Predictions of a model fitted to DFT for known or invented materials (not calculations).

[ML-r²SCAN] VIr/AlP (110) stack: interfacial energy γ = 1.07 J m⁻²
[ML-r²SCAN] ZrPt3 on diamond(110): interfacial energy γ = 4.59 J m⁻²
[ML-r²SCAN] TiRh3/InAlAs2 (110) stack: interfacial energy γ = 0.41 J m⁻²
[ML-r²SCAN] MoIr3 on In2AsP(001): interfacial energy γ = 1.11 J m⁻²
[ML-r²SCAN] YPt2/AlP (001) stack: interfacial energy γ = 0.46 J m⁻²
[ML-r²SCAN] Nb3Ge/AlGaSb2 (001) stack: interfacial energy γ = 0.75 J m⁻²
[ML-r²SCAN] V3Pt/InAs (100) stack: interfacial energy γ = 0.96 J m⁻²
[ML-r²SCAN] NbRh/GaN (0001) stack: interfacial energy γ = 0.61 J m⁻²
[ML-r²SCAN] PtSn4/InGaAs2 (001) stack: interfacial energy γ = 0.62 J m⁻²
[ML-r²SCAN] VSn2 on 4H-SiC(0001): interfacial energy γ = 1.58 J m⁻²
[ML-r²SCAN] HfN/GaSb (110) stack: interfacial energy γ = 1.21 J m⁻²
[ML-r²SCAN] LaIr5/ZnS (110) stack: interfacial energy γ = -0.52 J m⁻²